Q: What does an ML model of the study of adsorption in HSE06+D4 (starting from r2SCAN's structures) give for Ni2PdCu(113) (space group P4/mmm, no. 123)?
A: The E_ads of NH3 (HSE06+D4) is -0.98 eV.

Q: What does ML-r2SCAN meta-GGA give for the (20-1) surface of LaAg6 (space group C2/m)?
A: The E_ads of CO (r2SCAN) is -0.98 eV.

Task: estimate the ML-r2SCAN meta-GGA result for Hf3B2As4(011) (space group Pnma, no. 62).
Answer: hydrogen adsorption energy calculated with the r²SCAN functional -0.79 eV

Q: What does ML-r2SCAN meta-GGA give for Hf2Zr2C3(11-1) (space group C2/c, no. 15)?
A: The hydrogen adsorption energy calculated with the r²SCAN functional is -1.13 eV.

Task: estimate the ML model of the study of adsorption in HSE06 (starting from r2SCAN's structures) result for Th2TaVN6(010) (space group P21/c, no. 14).
Answer: hybrid-DFT (HSE06) adsorption energy for *O 0.67 eV

Task: estimate the ML-r2SCAN meta-GGA result for the (001) surface of MgS (space group P42/nmc).
Answer: E_ads of CO (r2SCAN) -0.26 eV

Q: What does ML-RPBE give for the (111) surface of Hf4Ir7Ge6 (space group Im-3m)?
A: The DFT-RPBE OH adsorption energy is -0.97 eV.

Task: estimate the ML-RPBE result for MgTi2Ta2N5(10-14) (space group R-3m, no. 166).
Answer: RPBE adsorption energy of O -1.26 eV

Q: What does ML-r2SCAN meta-GGA give for Ti4Mo3Zn(111) (space group Pmmm, no. 47)?
A: The fluorine adsorption energy calculated with the r²SCAN functional is -2.43 eV.

Q: What does ML-RPBE give for K2SrCaB24(001) (space group Pc, no. 7)?
A: The RPBE adsorption energy of N is -0.67 eV.

Q: What does ML-RPBE give for ZnCd2S3(010) (space group Cc, no. 9)?
A: The RPBE adsorption energy of H is 1.31 eV.

Task: estimate the ML-RPBE result for ScCo2Ga3(21-31) (space group P6/mmm, no. 191).
Answer: RPBE adsorption energy of O -1.05 eV

Q: What does ML-r2SCAN meta-GGA give for the (110) surface of PtNi (space group Pm-3m)?
A: The E_ads of CO (r2SCAN) is -1.88 eV.

Task: estimate the ML-RPBE result for Hf3Pb2C2(201) (space group C2/m, no. 12).
Answer: RPBE adsorption energy of N -0.55 eV

Task: estimate the ML-RPBE result for the (221) surface of HfCu6Zn5 (space group Cmmm).
Answer: DFT-RPBE OH adsorption energy -1.18 eV

Task: estimate the ML model of the study of adsorption in HSE06+D4 (starting from r2SCAN's structures) result for KNdO2(0001) (space group R-3m, no. 166).
Answer: hydrogen adsorption energy E_ads at the HSE06-D4 level 0.61 eV